Estimated by a model fitted to DFT

surrogate r2SCAN+rVV10 predicts that rhombohedral YOF(0001)/SiO2(101) [I-42d] has a work of separation of 1.77 J/m².
surrogate r2SCAN+rVV10 gives bcc Mo(100)/SnSe(111) [Cmcm] (remark: this method failed a lab check: work of separation) a work of separation of 3.12 J/m².
surrogate r2SCAN+rVV10 gives orthorhombic V2C(010)/antifluorite Na2O(111) (remark: this method failed a lab check: work of separation) a work of separation of 1.98 J/m².
surrogate r2SCAN+rVV10 gives Be(0001) on top of corundum-structured In2O3(0001) (remark: this method failed a lab check: a work of adhesion's change between two substrates) a work of separation of 1.43 J/m².
surrogate r2SCAN+rVV10 gives CrB-type NiB(010)/C49 ZrSi2(021) a work of separation of 2.88 J/m².
surrogate r2SCAN+rVV10 gives D88 Ti5Si3(0001)/hexagonal Dy(0001) a work of separation of 2.98 J/m².
surrogate r2SCAN+rVV10 predicts that tetragonal CaMoO4(112)/monoclinic PbTi3O7(001) has a work of separation of 0.89 J/m².
surrogate r2SCAN+rVV10 predicts that Fm-3m Cu(110) on Pnma MoGe2(001) has a work of separation of 3.05 J/m².
surrogate r2SCAN+rVV10 predicts that bcc Cs(110)/orthorhombic ZrPtGe(101) has a work of separation of 1.04 J/m².
surrogate r2SCAN+rVV10 predicts that R-3m LiPb(10-11) on I41/amd ThCl4(101) (remark: this method failed a lab check: work of separation) has a work of separation of 0.58 J/m².
surrogate r2SCAN+rVV10 predicts that rutile IrO2(100)/cubic Li2Te(111) (remark: this method failed a lab check: work of separation) has a work of separation of 1.04 J/m².
surrogate r2SCAN+rVV10 predicts that tetragonal FePt(100)/orthorhombic BaPd(111) has a work of separation of 2.37 J/m².
surrogate r2SCAN+rVV10 predicts that NaTl-type LiGa(100)/cubic NaCl(100) (remark: this method failed a lab check: work of separation) has a work of separation of 0.3 J/m².
surrogate r2SCAN+rVV10 predicts that cubic ScS(100)/rock-salt MgO(100) (remark: this method failed a lab check: work of separation) has a work of separation of 0.4 J/m².
surrogate r2SCAN+rVV10 gives orthorhombic Na2PtO2(011)/α-GaGeTe(0001) a work of separation of 0.39 J/m².
surrogate r2SCAN+rVV10 predicts that orthorhombic AlGaN2(010) [wurtzite (10-10)]/tetragonal Sr4As2O(001) has a work of separation of 1.75 J/m².